Surrogate-model predictions

At the ML-r2SCAN+rVV10 level, Pm-3n V3Ge(110) on Pnma PdSi(111) shows a work of separation of 4.7 J/m^2.

According to ML-r2SCAN+rVV10, Cd<sub>2</sub>GeAs<sub>4</sub> (001) (Pnma) on top of Sr<sub>3</sub>SiO (010) (Pnma) has a work of separation of 1.1 J/m^2.

At the ML-r2SCAN+rVV10 level, P6/mmm ZrB2(10-11) on Cmcm CaTi2O4(021) shows a work of separation of 2.7 J/m^2.

At the ML-r2SCAN+rVV10 level, LaTe (100) (Fm-3m) on top of Zr<sub>2</sub>Ni (211) (I4/mcm) shows a work of separation of 1.8 J/m^2.